A fitted model's guesses for known or invented materials (not simulated directly):

[ML-DFT (r2SCAN)] tetragonal Zr₂SiO₆ in P4₂/mnm (remark: without LO-TO splitting): top zone-centre optical mode = 824 1/cm
[ML-r²SCAN+U+rVV10] hexagonal VMoSe₂S₂ in P6̄m2 (remark: without LO-TO splitting): top zone-centre optical mode = 437 1/cm
[ML-r²SCAN+rVV10] monoclinic Ti₄H₆CuO₆ in P2₁/c (remark: without LO-TO splitting): top zone-centre optical mode = 2194 1/cm
[ML-DFT (r2SCAN)] orthorhombic AlNbO₄ in Pbcn (remark: without LO-TO splitting): top zone-centre optical mode = 872 1/cm
[ML-r²SCAN+U+rVV10] monoclinic CdCu₅Si₂O₈ in P2 (remark: without LO-TO splitting): top zone-centre optical mode = 999 1/cm
[ML-r²SCAN+rVV10] monoclinic C₆H₂₂B₁₀Ge₂ in P2/c (remark: without LO-TO splitting): top zone-centre optical mode = 3159 1/cm
[ML-r²SCAN+U] tetragonal CoTiSO₄ in P4₁22 (remark: without LO-TO splitting): top zone-centre optical mode = 899 1/cm
[ML-DFT (r2SCAN)] orthorhombic Li₂CaSiO₄ in C222₁ (remark: without LO-TO splitting): top zone-centre optical mode = 957 1/cm
[ML-DFT (r2SCAN)] MoIrSi in Pnma (remark: without LO-TO splitting): top zone-centre optical mode = 452 1/cm
[ML-DFT (r2SCAN)] orthorhombic Sc₂Se in Pbam (remark: without LO-TO splitting): top zone-centre optical mode = 276 1/cm
[ML-DFT (r2SCAN)] monoclinic Ba₂Ca₂ClF₇ in P2₁/m (remark: without LO-TO splitting): top zone-centre optical mode = 433 1/cm
[ML-hybrid DFT (HSE06)] rhombohedral Bi₂CaHfO₆ in R3 (remark: without LO-TO splitting): top zone-centre optical mode = 673 1/cm
[ML-r²SCAN+U] orthorhombic Mg₆Nb₁₀Ni₉O₄₀ in Cmce (remark: without LO-TO splitting): top zone-centre optical mode = 880 1/cm
[ML-HSE06+D3] cubic PdSi₃P₄ in P4̄3m (remark: without LO-TO splitting): top zone-centre optical mode = 519 1/cm
[ML-DFT (r2SCAN)] Na6Mg3Br4F8 in Pbam (remark: without LO-TO splitting): top zone-centre optical mode = 499 1/cm
[ML-r²SCAN+rVV10] monoclinic Cs₂Bi₂Te₆Se in Cm (remark: without LO-TO splitting): top zone-centre optical mode = 174 1/cm